Within ML-r2SCAN+rVV10, a film of orthorhombic MoO3(100) on perovskite KTaO3(110) (remark: this method failed a lab check) is found to have a W_sep of 0.33 J m⁻².
a film of trigonal SnS2(0001) on orthorhombic SrCO3(101) was studied in ML-r2SCAN+rVV10 (remark: this method failed a lab check), where its W_sep equals 0.26 J m⁻².
Within ML-r2SCAN+rVV10, a film of cubic K2Pt(111) on trigonal MgO2H2(0001) (remark: this method failed a lab check) is found to have a W_sep of 0.35 J m⁻².
Within ML-r2SCAN+rVV10, P2/c YTaO4(001) on Pm-3m SrTiO3(100), fit 3 (remark: this method failed a lab check) is found to have a W_sep of 1.68 J m⁻².
a film of face-centered cubic Ag(100) on hexagonal Pd2Ge(10-10) was studied in ML-r2SCAN+rVV10 (remark: this method failed a lab check), where its W_sep equals 2.39 J m⁻².
Within ML-r2SCAN+rVV10, P63/mmc Ti2GaN(0001) on Fm-3m Cu(100), fit 2 (remark: this method failed a lab check) is found to have a W_sep of 4.40 J m⁻².
a film of cubic Ca(110) on cubic ErAuSn(100) was studied in ML-r2SCAN+rVV10 (remark: this method failed a lab check), where its W_sep equals 1.75 J m⁻².
Within ML-r2SCAN+rVV10, a film of trigonal SrMg2Sb2(0001) on tetragonal InGaAs2(100) [zincblende (110)] (remark: this method failed a lab check) is found to have a W_sep of 0.74 J m⁻².
a film of SiO2(100) (P4_12_12) on hexagonal MgB2(10-11) was studied in ML-r2SCAN+rVV10 (remark: this method failed a lab check), where its W_sep equals 2.89 J m⁻².
Within ML-r2SCAN+rVV10, a film of α-BaCu2S2(001) on cubic GaP(110) (remark: this method failed a lab check) is found to have a W_sep of 1.19 J m⁻².
a film of tetragonal Nb21S8(110) on CsCl-type NdCd(111) was studied in ML-r2SCAN+rVV10 (remark: this method failed a lab check), where its W_sep equals 2.80 J m⁻².
Within ML-r2SCAN+rVV10, a film of tetragonal InGaP2(100) [zincblende (110)] on orthorhombic MgSiN2(010) (remark: this method failed a lab check) is found to have a W_sep of 1.20 J m⁻².